Values estimated by a neural network for possibly hypothetical materials (not first-principles results)

When SrPbW2O8 (I-4) is calculated with ML-r2SCAN, the hole effective mass m_p* is 2.21 m0.
We ran ML-r2SCAN on an isolated Cd impurity in Ti (P63/mmc) and found that its impurity solution energy relative to its pure element is 0.23 eV.
When Ga4SnSe7 (Cmcm) is calculated with ML-HSE06, the predicted band gap E_g is 2.50 eV.
When Sr3Sn2O7 (I4/mmm) is calculated with ML-r2SCANh, the clamped-ion dielectric permittivity ε(∞) is 3.61.
When amorphous TaScOx (Ta:Sc = 54:46) is calculated with ML-r2SCAN+rVV10 (remark: a learned potential made the glass), the formation energy is -3.37 eV per atom.
We ran ML-r2SCAN with hybrid band edges on 4H-SiC covered by a-Hf0.7Er0.3O1.59N0.18 (remark: a learned potential made the glass; this method failed a lab check; 4f levels left out) and found that its barrier height for electrons going from 4H-SiC to Hf0.7Er0.3O1.59N0.18 is 0.48 eV.
We ran ML-r2SCAN+rVV10 on the Mg_Hg + Hg_Mg antisite pair in Ca2MgHgBi4 (I-4m2) (charge: 0) and found that its formation energy of a pair of neighbouring anti-site defects is 0.09 eV.
When PdO2 (P-3m1) is calculated with ML-r2SCAN and r2SCAN+rVV10, the clamped-ion dielectric permittivity ε(∞) is 9.9.
When amorphous SiO2/HfO2 with an oxide layer of 75% Sn and 25% La is calculated with ML-r2SCAN (remark: a learned potential made the glass; this method failed a lab check; the HfO2 is largely crystalline), the V_t shift is -0.196 V.
When Tl2Hg2PdF8 (C2/m) is calculated with ML-r2SCAN and r2SCAN+rVV10, the ε_s is 12.0.
We ran ML-r2SCAN+rVV10 on amorphous P–Te–Se (4 at.% P, 7 at.% Te and 89 at.% Se) (remark: a learned potential made the glass) and found that its formation energy is 0.10 eV per atom.
We ran ML-r2SCAN on the (100) perovskite YVO3 surface (Pnma) and found that its E_surf is 1.51 J m-2.